# Surrogate-model predictions for known or invented materials (not simulated directly)

the AlP–Al0.4375Ga0.5625As0.4375P0.5Sb0.0625 heterointerface grown on GaP(001) was studied in ML-HSE06 with spin–orbit coupling (remark: this method failed a lab check), where its conduction band lineup (second layer measured from the first layer) equals 0.32 eV.
Within ML-r2SCAN, K4MgO12W3 (space group P-1) is found to have a ΔH_f of -2.45 eV/atom.